Surrogate-model predictions

ML-HSE06 predicts that a complex of a missing Hf atom and an O atom at an interstitial site in monoclinic HfO2 has a binding energy (positive if they attract) (Fermi level at the host's own trapped hole's level) of 0.66 eV.
estimated HSE06 gives the N_O substitutional defect adjacent to a single F atom replacing O in rutile TiO2 in P42/mnm a fixed-charge binding energy (q = 0) of 0.05 eV.
surrogate HSE06 gives the In_Ga-Y_Ga complex in wurtzite GaN in P63mc a complex binding energy for total charge 0 of -0.05 eV.
ML-HSE06 gives phosphorus in place of one indium atom beside arsenic substituting for indium in zinc-blende InP a charge-conserving binding energy for As_In(+1) + P_In(+2) → As_In–P_In(+3) of -0.24 eV.
ML-HSE06 predicts that the Ca-on-Al substitution in the first coordination shell of Cl at an interstitial site in wurtzite AlN has a binding energy in the neutral charge state of 3.22 eV.
ML-predicted HSE06 gives the As_O-C_i pair in α-quartz SiO2 a neutral complex dissociation energy of 3.04 eV.
ML-HSE06 gives interstitial Na next to interstitial Na in Si-I (remark: shallow levels aren't counted) a +2/0 ionization level above the VBM of 0.98 eV.
ML-estimated HSE06 gives the I_N substitutional defect directly beside the P_N substitutional defect in h-BN (remark: shallow levels aren't counted) a transition level below conduction band (+2/0) of 2.22 eV.
estimated r2SCAN gives substitutional C on the Ge sublattice diffusing with a Ge vacancy, q = -1 in germanium an activation energy for migration of 2.27 eV.
ML-predicted HSE06 predicts that Ge substituting for Ga and substitutional Nb on the Ga site on neighbouring sites in monoclinic Ga2O3 has a binding energy for E_F pinned at the host's own trapped hole's level of -0.61 eV.
ML-predicted HSE06 predicts that a complex of an Al_C substitution and a F_i interstitial in diamond has a binding energy when E_F lies at the conduction band's bottom of -0.97 eV.
ML-predicted HSE06 predicts that a nearest-neighbor pair of substitutional Te on the O sublattice and a Si_Al substitution in alpha-Al2O3 (remark: shallow levels aren't counted) has a thermodynamic charge transition level (+4/+3) from the valence band of 0.32 eV.
surrogate HSE06 gives interstitial potassium beside a strontium atom occupying an indium site in bixbyite In2O3 (remark: shallow levels aren't counted) a +1/0 level relative to the VBM of 0.36 eV.
ML-predicted DFT-HSE06 predicts that vanadium diffusing interstitially in tetragonal ZrO₂ in P4₂/nmc (q = +2) has a migration barrier of 2.37 eV.
surrogate HSE06 predicts that Ag on Al's site next to interstitial Cl in zinc-blende AlAs has a binding energy (positive if they attract) (Ag_Al(-2) + Cl_i(-1) → Ag_Al–Cl_i(-3)) of -0.25 eV.
surrogate HSE06 gives As on Si's site next to Y on Si's site in β-Si3N4 (remark: shallow levels aren't counted) a thermodynamic 0/-2 level above the valence band of 4 eV.
estimated HSE06 gives the Se_O-V_O pair, q = +2 in BeO in P63mc (wurtzite) a long-range migration barrier of 3.12 eV.
ML-predicted r2SCAN predicts that the +1 state of substitutional Ru on the C sublattice diffusing with a C vacancy in SiC in F-43m (3C) has a migration barrier of 5.58 eV.
ML-HSE06 predicts that substitutional carbon on the lanthanum sublattice beside bromine substituting for oxygen in hexagonal La2O3 (remark: shallow levels aren't counted) has a +5/+4 level below the conduction band minimum of 5.01 eV.
estimated HSE06 predicts that a nearest-neighbor pair of Ta substituting for Hf and a Fe atom occupying a Zr site in Hf0.5Zr0.5O2 in hafnia's polar orthorhombic form, with Hf and Zr in alternate (001) planes has a fixed-charge binding energy (q = +1) of 0.13 eV.
estimated HSE06 gives S_i^+2 in SnO (tetragonal) a migration barrier of 1.16 eV.
ML-HSE06 gives a single Cr interstitial and Ta on the La sublattice on neighbouring sites in rhombohedral perovskite LaAlO3 (remark: shallow levels aren't counted) a +6/+5 level, VBM-referenced of 0.47 eV.
surrogate HSE06 gives Pd atom at an interstitial site in the +1 charge state in zinc-blende ZnSe a rate-limiting migration barrier of 0.26 eV.
ML-HSE06 gives a vacant O site and an extra Be atom between lattice sites on neighbouring sites in quartz-type GeO2 (remark: shallow levels aren't counted) a location of ε(+4/+2) above the valence band edge of 1.53 eV.
estimated HSE06 gives substitutional Cl on the O sublattice next to a Zn interstitial in wurtzite ZnO in P63mc a binding energy (attraction positive) for Cl_O(+1) + Zn_i(+2) + 2 e⁻ → Cl_O–Zn_i(+1) of -0.62 eV.
ML-estimated HSE06 gives the C_Hf-Sc_Si pair in hafnon, HfSiO4 an energy lowering upon pairing, C_Hf(0) + Sc_Si(0) → C_Hf–Sc_Si(0) of 1.71 eV.